Surrogate-model predictions (not simulated directly)

Sr2Al20Cu3Ru15 (Amm2), (101) surface by ML-r²SCAN → vacuum work function 3.99 eV
AuCu₃–3C-SiC(110) interface by ML-r2SCAN with HSE06 band edges (remark: this method failed a lab check) → n-type barrier height 0.61 eV
W(110) on SrMoO4(001) (scheelite structure) by ML-r2SCAN+rVV10 with HSE06 band edges → n-type barrier height 0.84 eV
SrGd2Lu4Ir2O15 (P42/mnm) by ML-r2SCAN and HSE06 → high-frequency dielectric constant ε_∞ 5.18